Compound	Symmetry	Case	Functional	Remark	Result
Mo3Mn2Ti17Ta6Zr2	No. 6	(011) surface	ML-DFT (r2SCAN)	-	workfunction 3.65 eV
V2PdSrO8	No. 164	-	ML-DFT (r2SCAN)	-	electronic contribution to the dielectric constant 4.84
In0.5Ga0.5As/In0.1875Al0.3125Ga0.5As heterojunction, (001) orientation, at the in-plane lattice constant of AlAs0.6875Sb0.3125	-	-	ML-HSE06+SOC	this method failed a lab check	Ev(first layer) - Ev(second layer) 0.14 eV
NaBr (110) on top of α-quartz-type CO2 (10-10), coincidence cell 2	-	-	ML-r2SCAN+rVV10 with HSE06 band edges	-	Ev(film) - Ev(substrate) 2.89 eV